Machine-learning estimates, not calculations

Task: estimate the estimated HSE06 result for a complex of substitutional Be and a C interstitial (Be(Ge)–Cᵢ) in germanium.
Answer: binding energy E_b for n-type limit, E_F = E_c (positive = bound) 0.74 eV

Task: estimate the ML-predicted HSE06 result for a complex of a Ga dopant on a Se site and a Mo dopant on a W site (Ga(Se)–Mo(W)) in 2H-tungsten diselenide [P6₃/mmc, hexagonal].
Answer: binding energy E_b for (Ga(Se)–Mo(W)) (q = -1) from Ga(Se) (q = -1) + Mo(W) (q = 0) (positive = bound) 0.02 eV

Task: estimate the ML-estimated HSE06 result for a complex of a F dopant on an O site and a Ga interstitial (F(O)–Gaᵢ) in β-gallium oxide.
Answer: binding energy E_b for neutral defects (positive = bound) 0.32 eV

Task: estimate the ML-HSE06 result for Hf on Zn's site next to P on Zn's site in InGaZnO4 [P2/m] (an ordered alloy) (remark: shallow levels aren't counted).
Answer: (5+/3+) CTL below the CBM 1.21 eV

Task: estimate the ML-HSE06 result for a complex of As on the Ga site and a missing As atom (As(Ga)–v(As)) in gallium arsenide.
Answer: binding energy E_b for (As(Ga)–v(As)) (q = +1) from As(Ga) (q = 0) + v(As) (q = +1) (positive = bound) 1.67 eV

Task: estimate the ML-estimated HSE06 result for a complex of a P dopant on a La site and an Y dopant on a La site (P(La)–Y(La)) in hexagonal lanthanum oxide.
Answer: binding energy E_b for (P(La)–Y(La)) (q = -4) from P(La) (q = -3) + Y(La) (q = -1) (positive = bound) 0.18 eV

Q: What does ML-estimated HSE06 give for a complex of a Li dopant on a Si site and a Sr dopant on a Si site (Li(Si)–Sr(Si)) in sinoite (disilicon dinitride oxide)?
A: The binding energy E_b for (Li(Si)–Sr(Si)) (q = +1) from Li(Si) (q = 0) + Sr(Si) (q = +1) (positive = bound) is 2.92 eV.

Q: What does ML-HSE06 give for a complex of a Ni dopant on an Al site and an O interstitial (Ni(Al)–Oᵢ) in θ-alumina [C2/m, monoclinic]?
A: The binding energy E_b for (Ni(Al)–Oᵢ) (q = +1) from Ni(Al) (q = 0) + Oᵢ (q = +1) (positive = bound) is 1 eV.